Estimates, from a fitted model

# ML-estimated Young's modulus [GPa]; ML-estimated Debye temperature [kelvins]
Ti2CPd, 190, 430
Ce0.6Gd0.4, 38.9, 140
Si6P, 151, 580
Lu0.06Er1.94S3, 91, 280
La3.4Ce0.6CuO7, 156, 380
Nb1.12Mn1.88, 221, 410
Zr0.02Ti0.98B2, 572, 1200
CDy2Co2Si2, 190, 400
Sn5Co6, 181, 350
In3Nb, 145, 300
Sr8Ga1.63Si27Ge17.37, 100, 360
Dy1.8Sc0.2Co12As7, 182, 370
SbC2N10H3, 21.1, 250
Hf4N5Zr (Fm-3m), 400, 450
CuH3Ge3In2 (P21/c, no. 14), 53, 240
Co6Ca10Sb13, 79, 260
Pt0.84Rh0.16, 193, 250
YbScSi2O7, 200, 560
Nd3Al2Ni2N3, 179, 350
Ca0.98Yb0.02, 19.3, 230
ZnVNb, 180, 380
MgMn1.4Fe0.6B2, 235, 610
Hf0.1Ti0.9, 120, 340
PRhCl4O2, 23.2, 190